Bi2InTi5 (space group I4/mcm, #140) was studied in ML-r²SCAN, quasi-harmonic to first order, where its mean linear thermal expansion coefficient at 300 K from r2SCAN equals 11.0 ppm/K.

Within ML-r²SCAN, CuGaZn4Al5 (space group P1, #1) is found to have an average linear thermal expansion coefficient at 300 K of 18.3 ppm/K.